# Estimates from a network trained on simulations for possibly hypothetical materials (not first-principles results)

At the ML-DD-RSH-CAM level, a missing F atom in orthorhombic strontium magnesium tetrafluoride (space group Cmc21) (remark: further charges may be stable) shows a transition level above valence band (0/-1) of 9.34 eV.